According to an ML model of a dielectric-dependent hybrid+SOC, a Sr0.5Pb0.5Zr0.5Sn0.5O3/Ba0.5Pb0.5SnO3 heterostructure, pseudomorphic on LaGa0.25Sc0.75O3(001) (remark: this method failed a lab check) has a valence band offset E_v(Sr0.5Pb0.5Zr0.5Sn0.5O3) − E_v(Ba0.5Pb0.5SnO3) of 0.65 eV.

According to an ML model of a dielectric-dependent hybrid+SOC, a BiSc0.75In0.25O3/SrSnO3 heterostructure, pseudomorphic on PbZr0.75Sn0.25O3(001) (remark: this method failed a lab check) has a valence band offset E_v(BiSc0.75In0.25O3) − E_v(SrSnO3) of 1.28 eV.

At the ML model of a dielectric-dependent hybrid+SOC level, Ba0.5Sr0.5Zr0.75Ti0.25O3/BiAlO3 on KTaO3(001) (remark: this method failed a lab check) shows a valence band offset E_v(Ba0.5Sr0.5Zr0.75Ti0.25O3) − E_v(BiAlO3) of -0.82 eV.

According to an ML model of a dielectric-dependent hybrid+SOC, a Ca0.5Pb0.5SnO3/PbHf0.25Ti0.75O3 heterostructure, pseudomorphic on SrTiO3(001) (remark: this method failed a lab check) has a valence band offset E_v(Ca0.5Pb0.5SnO3) − E_v(PbHf0.25Ti0.75O3) of -0.22 eV.